Machine-learning estimates, not calculations

Formula  Space group  Case  Theory  Remark  Result
zircon-type ZrSiO4  -  N replacing an O atom beside Ag at a Zr site  estimated HSE06  -  energy gain upon Ag_Zr(-1) + N_O(+1) → Ag_Zr–N_O(0) 2.62 eV
Si2N2O  Cmc21  Si_O substitutional defect as a nearest neighbour of the Sn-on-Si substitution  estimated HSE06  -  energy released by the reaction Si_O(+2) + Sn_Si(0) → Si_O–Sn_Si(+2) 2.75 eV
β-Si3N4  -  C in place of one Si atom paired with substitutional Mg on the Si sublattice  ML-predicted HSE06  shallow levels aren't counted  -1/-2 charge-state transition energy above the VBM 1.99 eV
monoclinic ZrO2  -  single K interstitial and Sb substituting for Zr side by side  estimated HSE06  -  fixed-charge binding energy (q = 0) 0.44 eV
bixbyite In2O3  Ia-3  Cu on In's site next to interstitial C  estimated HSE06  shallow levels aren't counted  transition level above valence band (+2/0) 2.46 eV
4H-SiC  P63mc  S on C's site next to W on C's site  ML-HSE06  -  binding energy in the neutral charge state 0.47 eV
silicon  -  nearest-neighbor pair of an extra, interstitial chlorine atom and gallium at a silicon site  surrogate HSE06  -  pair binding energy (Ga_Si(-1) + Cl_i(+1) → Ga_Si–Cl_i(0)) 0.76 eV
zinc-blende AlAs  -  S interstitial [+2]  estimated r2SCAN  -  migration barrier 1.21 eV
B1 MgO  -  one Ga atom in place of a host Mg atom immediately neighbouring Ca occupying one Mg site  ML-estimated HSE06  shallow levels aren't counted  (+1/-1) level measured from the valence band maximum 5.63 eV
β-Ga2O3  -  Y on the Ga sublattice paired with Nb substituting for Ga at nearest-neighbour distance  ML-predicted HSE06  -  binding energy for E_F pinned at mid-gap 0.15 eV
alpha-Al2O3  R-3c  sulfur on the oxygen site beside a manganese atom occupying an aluminum site  ML-predicted HSE06  shallow levels aren't counted  +3/+2 charge-state transition energy above the VBM 0.94 eV
zinc-blende GaAs  -  Na_i defect as a nearest neighbour of the Zn-on-Ga substitution  estimated HSE06  -  binding energy in the neutral charge state 1.75 eV
InGaZnO4  P2/m  nearest-neighbor pair of Sn at a Ga site and substitutional Si on the Zn sublattice, an ordered alloy  ML-predicted HSE06  -  complex binding energy with E_F at the valence band's top -0.67 eV
monoclinic HfO2  P21/c  one Sn atom in place of a host Hf atom adjacent to a single Be atom replacing Hf  ML-HSE06  shallow levels aren't counted  +2/+1 charge-state transition energy above the VBM 0.24 eV
wurtzite ZnO  -  nearest-neighbor pair of interstitial nitrogen and a vacancy on the zinc site  ML-estimated HSE06  shallow levels aren't counted  +1/0 thermodynamic level (from VBM) 0.77 eV
c-BN  -  F substituting for N with substitutional In on the B site as its nearest neighbour  surrogate HSE06  -  binding energy, neutral complex from neutral partners 2.25 eV